Values estimated by a neural network (not calculations)

With ML-HSE06, we obtain for a silicon-on-copper antisite in Cu₄SiGe₃As₈ (No. 55) (remark: further charges may be stable) a transition level above valence band (+1/0) of 0.7 eV. With ML-r2SCAN, we obtain for a TiGa₃/Ge(111) Schottky contact an interface energy of 1.0 J/m².